These calculated values have been blurred a little, so none is exact

With approximate HSE06, we obtain for the complex formed by Ca replacing Al and Li replacing Al in w-AlN a pairing energy for neutral defects (positive if bound) of 1.17 eV.

With approximate HSE06, we obtain for the complex formed by Mg replacing Si and F in an interstitial position in alpha-quartz SiO2 (remark: Mg_Si–F_i(-1) can rearrange into a lower defect; Mg_Si–F_i can rearrange into a lower defect; the host may rearrange around Mg_Si(0); F_i can rearrange into a lower defect) a pairing energy for (Mg_Si–F_i)^{-1} formed from Mg_Si^{0} + F_i^{-1} (positive if bound) of 1.51 eV.

Calculations on the complex formed by C replacing O and Y replacing Hf in monoclinic HfO2 with approximate HSE06 yield a pairing energy for (C_O–Y_Hf)^{-2} formed from C_O^{-1} + Y_Hf^{-1} (positive if bound) of -0.55 eV.

With approximate HSE06, we obtain for the complex formed by Si replacing Ga and a missing As atom in ZB GaAs (remark: Si_Ga–v_As can rearrange into a lower defect; v_As can rearrange into a lower defect) a pairing energy for neutral defects (positive if bound) of 1.5 eV.

With approximate HSE06, we obtain for the complex formed by Ag replacing Cd and As replacing Te in zinc-blende CdTe (F-43m) (remark: the host may rearrange around Ag_Cd–As_Te(0)) a pairing energy for neutral defects (positive if bound) of 0.81 eV.

With approximate HSE06, we obtain for the complex formed by Cl replacing C and N replacing C in 4H-SiC (P63mc) a pairing energy for (Cl_C–N_C)^{+2} formed from Cl_C^{+1} + N_C^{+1} (positive if bound) of 0.43 eV.

Calculations on the complex formed by F replacing O and F replacing O in rock-salt MgO with approximate HSE06 yield a pairing energy for (F_O–F_O)^{0} formed from F_O^{+1} + F_O^{+1} + 2 e⁻ (positive if bound) of 0.45 eV.

With approximate HSE06, we obtain for the complex formed by Hf replacing Al and Hf replacing Al in theta-Al2O3 (C2/m) a pairing energy for neutral defects (positive if bound) of 0.85 eV.